ML-r2SCAN gives a Sn$_{3}$Pt gate on HfSiO$_{4}$ (remark: a learned potential made the glass; this method failed a lab check) an effective work function of 4.48 eV.
ML-r2SCAN gives a crystalline Pt$_{3}$W gate on Al$_{2}$O$_{3}$, with 7 O/nm² at the interface (remark: a learned potential made the glass; this method failed a lab check) an effective work function of 6.33 eV.